Estimated by a model fitted to DFT

formula; method; remark; interface separation energy [J m-2]
Fe2O3(01-12)/Cu3TaS4(110); ML-predicted r2SCAN+rVV10; -; 0.6
PtGe(101)/Bi4Se3(0001); ML-predicted r2SCAN+rVV10; -; 1
I4/m Ti5Se4(110) on Im-3m Fe(111); ML-predicted r2SCAN+rVV10; -; 2
IrGe4(10-11)/BP(100); ML-predicted r2SCAN+rVV10; this method failed a lab check: work of separation; 2.7